Estimates for ideal, clean interfaces

Q: What does estimated r²SCAN+rVV10 give for Cmcm DyCl3(001) on P-421m BaS3(100)?
A: The interface separation energy is 0.3 J m⁻².

Q: What does estimated r²SCAN+rVV10 give for silver iodide (110) [F-43m] on top of zinc diselenide (100) [Pa-3]?
A: The interface separation energy is 0.4 J m⁻².

Q: What does estimated r²SCAN+rVV10 give for Pn-3m SiC2N4(100) on Pm-3m CsHgF3(100)?
A: The interface separation energy is 0.6 J m⁻².

Q: What does estimated r²SCAN+rVV10 give for actinium(111) [Fm-3m] on top of ruthenium dioxide (101) [P42/mnm]?
A: The interface separation energy is 4.1 J m⁻².

Q: What does estimated r²SCAN+rVV10 give for tin monosulfide (100) [Pnma] on top of barium titanate (010) [Amm2]?
A: The interface separation energy is 0.5 J m⁻².

Q: What does estimated r²SCAN+rVV10 give for Au(001) on HfN(001) (rock salt structure) (remark: this method has passed no lab check, and failed one on pairs that react)?
A: The work of interfacial separation per unit area is 2.8 J m⁻².

Task: estimate the estimated r²SCAN+rVV10 result for Cu3Al(100) [Pmmn] on top of molybdenum disilicide (101) [I4/mmm].
Answer: interface separation energy 3.2 J m⁻²

Task: estimate the estimated r²SCAN+rVV10 result for pentatantalum trisilicide (110) [I4/mcm] on top of YZn(110) [Pm-3m].
Answer: interface separation energy 3.3 J m⁻²

Q: What does estimated r²SCAN+rVV10 give for rhodium monotelluride (10-10) [P63/mmc] on top of tantalum nitride (100) [Fm-3m]?
A: The interface separation energy is 1.3 J m⁻².

Task: estimate the estimated r²SCAN+rVV10 result for Pd3Sn(100) [Pm-3m] on top of molybdenum(100) [Im-3m].
Answer: interface separation energy 4.4 J m⁻²

Q: What does estimated r²SCAN+rVV10 give for Pt2Ge3(201) [Pnma] on top of diplatinum silicide (112) [I4/mmm]?
A: The interface separation energy is 2.4 J m⁻².

Q: What does estimated r²SCAN+rVV10 give for indium monotelluride (100) [Fm-3m] on top of lithium hydride (100) [Fm-3m] (remark: this method failed a lab check: work of separation)?
A: The interface separation energy is 0.4 J m⁻².

Task: estimate the estimated r²SCAN+rVV10 result for tin(110) [I41/amd] on top of platinum diselenide (0001) [P-3m1].
Answer: interface separation energy 0.5 J m⁻²

Q: What does estimated r²SCAN+rVV10 give for R-3m As(0001) on I4/mmm WSi2(110)?
A: The interface separation energy is 1.4 J m⁻².

Q: What does estimated r²SCAN+rVV10 give for I4/m Nb5Te4(110) on Fm-3m CaS(100) (remark: this method failed a lab check: work of separation)?
A: The interface separation energy is 0.3 J m⁻².

Q: What does estimated r²SCAN+rVV10 give for manganese(II) fluoride (110) [P42/mnm] on top of silicon nitride (10-10) [P63/m]?
A: The interface separation energy is 1.5 J m⁻².

Task: estimate the estimated r²SCAN+rVV10 result for SrZnF4(112) [I41/a] on top of cesium tellurium bromide (111) [Fm-3m].
Answer: interface separation energy 0.3 J m⁻²

Task: estimate the estimated r²SCAN+rVV10 result for zirconium ditelluride (0001) [P-3m1] on top of Cs2Se3(110) [Cmc21] (remark: this method failed a lab check: work of separation).
Answer: interface separation energy 0.3 J m⁻²

Task: estimate the estimated r²SCAN+rVV10 result for titanium diantimonide (112) [I4/mcm] on top of silver cobalt oxide (0001) [P63/mmc] (remark: this method failed a lab check: work of separation).
Answer: interface separation energy 2 J m⁻²

Q: What does estimated r²SCAN+rVV10 give for tungsten diphosphide (010) [Cmc21] on top of YGe(001) [Cmcm]?
A: The interface separation energy is 1.6 J m⁻².

Q: What does estimated r²SCAN+rVV10 give for Ni5Ge3(110) [C2] on top of indium(I) bromide (010) [Cmcm] (remark: this method failed a lab check: work of separation)?
A: The interface separation energy is 1.1 J m⁻².

Q: What does estimated r²SCAN+rVV10 give for sodium(110) [Im-3m] on top of palladium monosilicide (101) [Pnma]?
A: The interface separation energy is 1.5 J m⁻².

Q: What does estimated r²SCAN+rVV10 give for lanthanum copper oxysulfide (001) [P4/nmm] on top of thallium bromide (100) [Pm-3m]?
A: The interface separation energy is 0.7 J m⁻².

Q: What does estimated r²SCAN+rVV10 give for Pm-3m Ti3AlN(100) on Fm-3m ZrN(100)?
A: The interface separation energy is 2.2 J m⁻².

Q: What does estimated r²SCAN+rVV10 give for cadmium diphosphide (100) [Pna21] on top of ScAl3N4(010) [Cm] [wurtzite (11-20)]?
A: The interface separation energy is 1 J m⁻².

Q: What does estimated r²SCAN+rVV10 give for Fm-3m NaBr(100) on F-43m AlP(110)?
A: The interface separation energy is 0.3 J m⁻².

Task: estimate the estimated r²SCAN+rVV10 result for P213 RhSi(111) on F-43m ZnS(111)A (remark: this method failed a lab check: work of separation).
Answer: interface separation energy 1.7 J m⁻²

Task: estimate the estimated r²SCAN+rVV10 result for Pm-3m YbIn(110) on Pm-3m TaIr3(100).
Answer: interface separation energy 3.8 J m⁻²

Q: What does estimated r²SCAN+rVV10 give for niobium-tin(111) [Pm-3n] on top of Co2AlSi2(0001) [P-3m1]?
A: The interface separation energy is 3.9 J m⁻².

Q: What does estimated r²SCAN+rVV10 give for P-3m1 PtSe2(0001) on I4/mmm NbGa3(101)?
A: The interface separation energy is 1.2 J m⁻².

Q: What does estimated r²SCAN+rVV10 give for Sr2In2O5(100) [Ima2] on top of LaAsTe(101) [Pnma]?
A: The interface separation energy is 1.4 J m⁻².

Q: What does estimated r²SCAN+rVV10 give for SrIn2P2(0001) [P63/mmc] on top of BaMg2Bi2(0001) [P-3m1]?
A: The interface separation energy is 1 J m⁻².